Estimates for ideal, clean interfaces

With ML-predicted r²SCAN+rVV10, we obtain for Pb(111)/VSi$_2$(0001) (remark: this method has passed no lab check, and failed one on pairs that react) a work of separation of 1.42 J/m².

Calculations on L-Mg$_2$NF(001) covered by cubic YPd$_3$(100) with ML-predicted r²SCAN+rVV10 (remark: this method failed a lab check: work of separation) yield a work of separation of 2.01 J/m².

With ML-predicted r²SCAN+rVV10, we obtain for orthorhombic PdSi(101) covered by tetragonal NbRu(110) a work of separation of 3.81 J/m².

With ML-predicted r²SCAN+rVV10, we obtain for hexagonal Nb$_3$S$_4$(10$\bar{1}$0) covered by cubic Laves phase MgCu$_2$(110) a work of separation of 1.89 J/m².

Calculations on tetragonal SrWO$_4$(101) covered by hexagonal Cr$_2$AlC(10$\bar{1}$0) with ML-predicted r²SCAN+rVV10 (remark: this method failed a lab check: work of separation) yield a work of separation of 0.84 J/m².

Calculations on cubic YP(100) covered by tetragonal HfSiS(001) with ML-predicted r²SCAN+rVV10 yield a work of separation of 0.51 J/m².

Calculations on R32 Ni3Se2(10-11) on F-43m BeTe(100) with ML-predicted r²SCAN+rVV10 (remark: this method failed a lab check: work of separation) yield a work of separation of 0.62 J/m².

Calculations on Fm-3m Cu(111) on F-43m ZnS(100) with ML-predicted r²SCAN+rVV10 (remark: this method failed a lab check: work of separation) yield a work of separation of 1.39 J/m².

With ML-predicted r²SCAN+rVV10, we obtain for cubic PbTe(100) covered by cubic RuAl(100) (remark: this method failed a lab check: work of separation) a work of separation of 2.91 J/m².

With ML-predicted r²SCAN+rVV10, we obtain for cubic BaF$_2$(111) covered by hexagonal FeSn(10$\bar{1}$0) (remark: this method failed a lab check: work of separation) a work of separation of 0.29 J/m².

Calculations on orthorhombic Sr$_3$GeO(010) covered by pyroxene-type BiGaO$_3$(100) with ML-predicted r²SCAN+rVV10 yield a work of separation of 1.51 J/m².

With ML-predicted r²SCAN+rVV10, we obtain for tetragonal Bi$_2$O$_2$Se(103) covered by orthorhombic Ag$_5$SbS$_4$(010) a work of separation of 0.57 J/m².

With ML-predicted r²SCAN+rVV10, we obtain for NaCl-type InTe(110) covered by orthorhombic Pd$_2$B(010) a work of separation of 1.52 J/m².

With ML-predicted r²SCAN+rVV10, we obtain for orthorhombic perovskite NdRhO$_3$(100) covered by hexagonal Mg(10$\bar{1}$0) (remark: this method failed a lab check: work of separation) a work of separation of 3.21 J/m².

Calculations on hexagonal AgCoO$_2$(0001) covered by cubic Mo$_3$Ge(110) with ML-predicted r²SCAN+rVV10 (remark: this method failed a lab check: work of separation) yield a work of separation of 3.06 J/m².

With ML-predicted r²SCAN+rVV10, we obtain for P42/mnm TaO2(110) on I4/mmm K2MgH4(001) (remark: this method failed a lab check: work of separation) a work of separation of 0.79 J/m².

Calculations on rhombohedral CaPtF$_6$(01$\bar{1}$2) covered by cubic RhSi(111) with ML-predicted r²SCAN+rVV10 (remark: this method failed a lab check: work of separation) yield a work of separation of 0.92 J/m².

Calculations on P63/mmc Re(10-11) on I-42m Cu2HgGeS4(103) with ML-predicted r²SCAN+rVV10 (remark: this method failed a lab check: work of separation) yield a work of separation of 3.01 J/m².

Calculations on cubic Pd$_{16}$S$_7$(110) covered by rutile-type RuO$_2$(100) with ML-predicted r²SCAN+rVV10 yield a work of separation of 1.81 J/m².

With ML-predicted r²SCAN+rVV10, we obtain for orthorhombic CsCuO(110) covered by rhombohedral LaCuO$_2$(01$\bar{1}$2) a work of separation of 0.61 J/m².

With ML-predicted r²SCAN+rVV10, we obtain for P63/mmc Tm(10-11) on C2/m Ni3Sn4(100) a work of separation of 3.38 J/m².

With ML-predicted r²SCAN+rVV10, we obtain for P4/mmm BaNb4O6(001) on Pm-3m PrMg(100) a work of separation of 2.4 J/m².

With ML-predicted r²SCAN+rVV10, we obtain for tetragonal FePt(101) covered by ζ-Fe2N-type W$_2$C(101) a work of separation of 3.82 J/m².

With ML-predicted r²SCAN+rVV10, we obtain for P63/mmc PtSn(10-11) on Fm-3m Mg2Si(111) (remark: this method failed a lab check: work of separation) a work of separation of 2.37 J/m².

With ML-predicted r²SCAN+rVV10, we obtain for cubic ScS(100) covered by trigonal PtSe$_2$(0001) a work of separation of 0.85 J/m².

With ML-predicted r²SCAN+rVV10, we obtain for tetragonal MnF$_2$(100) covered by face-centered cubic Pt(111) (remark: this method failed a lab check: work of separation) a work of separation of 0.59 J/m².

With ML-predicted r²SCAN+rVV10, we obtain for P4/mmm CoPt(001) on Fm-3m LaMg3(100) a work of separation of 3.44 J/m².

Calculations on NaCl-type GdSb(100) covered by cubic LaSb(100) with ML-predicted r²SCAN+rVV10 yield a work of separation of 1.34 J/m².

With ML-predicted r²SCAN+rVV10, we obtain for Pmmn RuB2(001) on P42/nmc Nb4O5(100) a work of separation of 5.04 J/m².

With ML-predicted r²SCAN+rVV10, we obtain for full-Heusler Co$_2$FeAl(110) covered by cubic TiIr$_3$(100) a work of separation of 5.13 J/m².

With ML-predicted r²SCAN+rVV10, we obtain for P63/mmc Ti2InN(0001) on Cmcm BaPd(010) a work of separation of 1.46 J/m².

Calculations on Fm-3m HfN(100) on Pm-3m Mg3NF3(100) with ML-predicted r²SCAN+rVV10 (remark: this method failed a lab check: work of separation) yield a work of separation of 0.85 J/m².